Rough figures, taken from calculations and perturbed at random.

In approximate HSE06 + spin-orbit coupling, the CBO (InAs − GaAs0.1875Sb0.8125) associated with GaAs0.1875Sb0.8125/InAs on InAs(110) is -0.53 eV.
Density functional theory with approximate r²SCAN (Ansatz, unrelaxed, spin orbit: False) puts the energy change on segregation from the bulk for the In-doped a-Ti0.50(Si,Ge)0.50/Si0.5Ge0.5 contact (sample 7, dopant on Ge site 3 in plane 2, with 1 Ge and 3 Si neighbors) at -0.6 eV.
The approximate HSE number for the barrier to migration along the (0 0 1) plane of Zr_i diffusion in hexagonal lanthanum oxide (No. 164, charge state +4) is 1.5 eV.
The approximate HSE06 + spin-orbit coupling prediction for the CBO (Hg0.125Zn0.8125Cd0.0625S − Hg0.5Zn0.5S0.125Se0.875) of Hg0.5Zn0.5S0.125Se0.875/Hg0.125Zn0.8125Cd0.0625S on MgS(110) is 0.65 eV.
In the approximate r²SCAN description of oxygen in palladium at 750 K, the strongest segregation energy is -0.8 eV.
Note that the approximate PBE0 (0/2−) charge transition level above the VBM for Al on Hf's site next to interstitial Cu in monoclinic HfO2 (P21/c) is 6.09 eV.
The approximate HSE value of the binding energy (energy cost of separating the pair) for neutral pair from neutral constituents for a vacancy of S next to interstitial H in 2H-MoS2 (P63/mmc) is 2.48 eV.
Next is the (Lu_Hf–Si_Hf) defect complex in monoclinic hafnium oxide (No. 14) (remark: the host may rearrange around Lu_Hf–Si_Hf(+1)), where approximate PBE0 puts the (+/0) charge transition level above the VBM at 1.1 eV.
In approximate r²SCAN, the (−/2−) charge transition level above the VBM associated with F on O's site next to Y on Hf's site in monoclinic HfO2 (P21/c) (remark: at or just beyond a band edge in HSE06) is about 4.88 eV.
Question: For In_i diffusion in rhombohedral lanthanum aluminate (No. 167, charge state +1) (remark: r2SCAN's barrier changed by -0.31 eV from the smaller supercell to the larger, so it may not be converged in the cell's size), what is the barrier to migration along the (0 0 1) plane in approximate HSE? Answer: 0.69 eV.
